The numbers that follow are not calculations or measurements: all are machine-learned estimates of what the specified method would give. Some random noise has been added.

The ML-estimated HSE result for the binding energy of the complex for neutral defects (isolated defects minus complex) of interstitial tungsten next to carbon at the nitrogen position in zinc-blende BN is about 5.3 eV.
If ML-estimated r²SCAN is used for Tl on Ge (111) with a single iron interstitial at the interface (remark: an idealized interface), the resulting segregation energy (best interface site versus semiconductor bulk, negative values favour pile-up) is -1.66 eV.
The ML-estimated HSE binding energy E$_b$ (energy cost of separating the pair) for neutral pair from neutral constituents for Au$_{\mathrm{In}}$-Nb$_{\mathrm{Ga}}$ in CuAu-type InGaAs$_2$ (modeled as an ordered alloy) is about 1.24 eV.
The short answer is that the ML-estimated HSE interstitial detachment energy (cost of moving the added interstitial far from the cluster, all species neutral) for the gold interstitial attached to a cluster of two Ga substituted next to a vacancy in diamond cubic Si (Fd-3m) is 4.7 eV.
With exchange and correlation described by ML-estimated r2SCAN+rVV10, the work of separation for the Sr (001)/rock salt-type ZrC (001) junction incorporating an amount of sulfur equivalent to 2.38 ML (remark: this method has passed no lab check, and failed one on pairs that react) is 0.3 J m-2.
As for Ca$_\text{Ge}$–Ti$_\text{Ge}$ in diamond-cubic Ge (Fd$\bar{3}$m, cubic), the E$_b$ (positive means attraction) for neutral defects with ML-estimated HSE comes out at 2.06 eV.
